## H2 Sc1 in #225
ML-r²SCAN results
Drude plasma energy ħΩ_p: 4.84 eV